Estimated by a model fitted to DFT

At the ML-r²SCAN+rVV10 level, cubic ScN(100)/rhombohedral BaNiF6(10-10) shows an ideal work of separation of 1.62 J m-2.
According to ML-r²SCAN+rVV10, α-Al(100)/hexagonal NdGa2(10-12) has an ideal work of separation of 1.99 J m-2.
According to ML-r²SCAN+rVV10, orthorhombic CoB(110)/orthorhombic CuSbS2(001) (remark: this method failed a lab check: work of separation) has an ideal work of separation of 2.19 J m-2.
According to ML-r²SCAN+rVV10, hexagonal Zr(10-10)/tetragonal Sn(110) has an ideal work of separation of 3.06 J m-2.